Surrogate-model predictions

At the surrogate r2SCAN level, C-site Nb with an adjacent C vacancy in charge state -1 in C (diamond-cubic) shows a migration barrier of 8.29 eV.
According to ML-HSE06, the 0 state of interstitial P in GaSb (zinc-blende) has a diffusion barrier of 0.53 eV.
According to estimated r2SCAN, interstitial Ta diffusion in HfZrO4 (Pc) (ordered ferroelectric, charge +2) has a migration energy of 2.37 eV.
According to surrogate r2SCAN, interstitially diffusing Sb with charge -1 in quartz-type GeO2 has an activation energy for migration of 1.21 eV.
At the ML-r2SCAN level, Re(i)(0) in CdTe (F-43m) (zinc-blende) shows a kinetic barrier to long-range diffusion of 0.88 eV.
According to ML-predicted HSE06, Nb_Zn with a neighbouring V_Zn with charge -2 in zinc-blende ZnS has a migration barrier of 1.61 eV.
At the estimated r2SCAN level, interstitial Cr atoms carrying total charge +1 in WSe2 (bulk 2H) shows a long-range migration barrier of 1.05 eV.
According to ML-r2SCAN, Cu_B + V_B complex carrying total charge +1 in zinc-blende BAs has an energy barrier for diffusion (excluding formation) of 3.04 eV.
At the ML-r2SCAN level, B on the Pt site paired with a Pt vacancy in fcc Pt shows a migration barrier of 0.75 eV.
At the surrogate HSE06 level, Cr on interstitial sites in charge state 0 in zinc-blende InP shows a migration barrier of 0.8 eV.
At the ML-estimated HSE06 level, Zn_int in charge state +1 in hafnon, HfSiO4 shows a kinetic barrier to long-range diffusion of 0.25 eV.
According to ML-estimated r2SCAN, N on interstitial sites with charge +2 in 3C-SiC has a long-range migration barrier of 2.52 eV.
At the ML-predicted HSE06 level, Sc_Si + V_Si complex in the -1 charge state in Si (Fd-3m) (diamond-cubic) shows an energy barrier for diffusion (excluding formation) of 2.24 eV.
According to surrogate r2SCAN, the Sb interstitial with charge +5 in Y3Al5O12 (garnet) has a migration energy of 2.11 eV.
According to surrogate HSE06, La migration by the interstitial mechanism in BN (P63/mmc) (hexagonal, charge +3) has a diffusion barrier of 0.81 eV.
At the ML-r2SCAN level, interstitial Hf in the 0 charge state in germanium shows a rate-limiting migration barrier of 1.77 eV.
At the ML-estimated r2SCAN level, Cu migration by the vacancy mechanism in TiC (Fm-3m) (rock-salt, on C's site, paired with a vacancy of C) shows a diffusion barrier of 4.54 eV.
At the ML-estimated r2SCAN level, migration of interstitial Si in ZrO2 (P42/nmc) (tetragonal, charge +2) shows a migration barrier of 1.68 eV.
According to ML-estimated HSE06, As atom at an interstitial site carrying total charge +1 in CaF2 (Fm-3m) (fluorite-type) has a long-range migration barrier of 1.12 eV.
At the ML-predicted r2SCAN level, the +4 state of diffusing Cr interstitials in GaN (wurtzite) shows a migration barrier of 1.91 eV.
According to surrogate r2SCAN, interstitial Cr [+6] in TiO2 (P42/mnm) (rutile) has a migration barrier of 0.87 eV.
At the ML-predicted r2SCAN level, the +3 state of W on interstitial sites in θ-Al2O3 shows a diffusion barrier of 1.6 eV.
At the ML-predicted r2SCAN level, interstitial Re diffusion in InGaAs2 (P-4m2) (ordered zinc-blende, charge +1) shows a migration barrier of 0.79 eV.
According to ML-predicted HSE06, interstitial Ti diffusion in MgO (Fm-3m) (rock-salt, charge 0) has a migration barrier of 0.72 eV.